TiN(001) on B-ended TaB2(0001) (aluminium diboride structure) by ML-r2SCAN+rVV10 (remark: this method failed a lab check) => work of interfacial separation per unit area 2.05 J/m²
LaCeCr2O2S2 (space group P4mm) by ML-DFT (r2SCAN) => plasma frequency ω_p 0.91 eV
Se21H21NO (space group P1) by ML-r2SCAN+rVV10 => formation energy -0.16 eV per atom
titanium molybdenum nitride Ti2MoN4 (space group Amm2, #38) by ML-DFT (r2SCAN) => formation energy -1.30 eV per atom